Surrogate-model predictions

Within ML-r²SCAN+rVV10, the Sb2Te (0001)/CuMnAs (100) interface is found to have an ideal work of separation of 1.1 J m-2. Within ML-r²SCAN+rVV10, Y(0001) on YB2(10−11) (aluminium diboride structure) (remark: this method has passed no lab check, and failed one on pairs that react) is found to have an ideal work of separation of 2.6 J m-2. the Pt2Ge3 (100)/NbRu (111) interface was studied in ML-r²SCAN+rVV10, where its ideal work of separation equals 4 J m-2. the ZrS (001)/InI (010) interface was studied in ML-r²SCAN+rVV10 (remark: this method failed a lab check: work of separation), where its ideal work of separation equals 0.4 J m-2. Within ML-r²SCAN+rVV10, P63/mmc Ti2AlC(0001) on R-3m RbTmS2(0001) (remark: this method failed a lab check: work of separation) is found to have an ideal work of separation of 0.4 J m-2. Within ML-r²SCAN+rVV10, the Au (110)/IrSi (011) interface is found to have an ideal work of separation of 2.3 J m-2. Within ML-r²SCAN+rVV10, Fm-3m TiN(100) on Pm-3m ZrRh3(110) is found to have an ideal work of separation of 2.8 J m-2. Within ML-r²SCAN+rVV10, the ZrRh3 (110)/Ba2ZnO3 (001) interface (remark: this method failed a lab check: work of separation) is found to have an ideal work of separation of 1.7 J m-2. P42/mnm CoGa3(111) on I4/mmm MoSi2(110) was studied in ML-r²SCAN+rVV10, where its ideal work of separation equals 2.6 J m-2. the Ti2AlC (0001)/SrTiO3 (100) interface was studied in ML-r²SCAN+rVV10 (remark: this method failed a lab check: work of separation), where its ideal work of separation equals 3.2 J m-2. Within ML-r²SCAN+rVV10, the hexagonal Co (10-10)/DyCl3 (010) interface (remark: this method failed a lab check: work of separation) is found to have an ideal work of separation of 0.7 J m-2. the Al (100)/TaAs2 (10-1) interface was studied in ML-r²SCAN+rVV10, where its ideal work of separation equals 1.5 J m-2.